Surrogate-model predictions

* Nb21S8(100) [I4/m] on a ZrN(100) [Fm-3m] substrate: ML-predicted r2SCAN+rVV10 work of separation W_sep 2.89 J/m^2
* Pm-3m KMgF3(100) on Cmc21 Rb2Se3(010): ML-predicted r2SCAN+rVV10 work of separation W_sep 0.51 J/m^2
* BaAgSb(0001) [P6_3/mmc] on an AlSb(111)B [F-43m] substrate: ML-predicted r2SCAN+rVV10 work of separation W_sep 0.91 J/m^2
* BaNbO3(100) [Pm-3m] on a GaAs(110) [F-43m] substrate: ML-predicted r2SCAN+rVV10 (remark: this method failed a lab check: work of separation) work of separation W_sep 0.88 J/m^2
* Li(110) on an Al2SiO5(001) substrate: ML-predicted r2SCAN+rVV10 (remark: this method failed a lab check: a work of adhesion's change between two substrates) work of separation W_sep 1.58 J/m^2
* Pm-3m HfRu(110) on P4/nmm CuMnAs(100): ML-predicted r2SCAN+rVV10 work of separation W_sep 3.26 J/m^2
* R-3m B6As(0001) on Cmcm TlI(010): ML-predicted r2SCAN+rVV10 work of separation W_sep 0.9 J/m^2
* Si(111) [Fd-3m] on a K2PdCl6(111) [Fm-3m] substrate: ML-predicted r2SCAN+rVV10 work of separation W_sep 1.57 J/m^2